Surrogate-model predictions

compound, space group, system, theory, remark, result
Al2O3, -, "-1 state of Al-site Sb with an adjacent Al vacancy, corundum", ML-predicted HSE06, -, kinetic barrier to long-range diffusion 2.6 eV
4H-SiC, -, Sc on the Si sublattice adjacent to Cl on the C sublattice, ML-HSE06, shallow levels aren't counted, ε(-1/-2) referenced to the valence band edge 3.11 eV
HfO2, Pca21, "C migration by the interstitial mechanism, polar orthorhombic, charge 0", ML-predicted r2SCAN, -, hopping barrier for long-range diffusion 1.6 eV
wurtzite GaN, -, Mn on the Ga site paired with a Re_Ga substitution, surrogate HSE06, shallow levels aren't counted, transition level above valence band (+1/0) 1.9 eV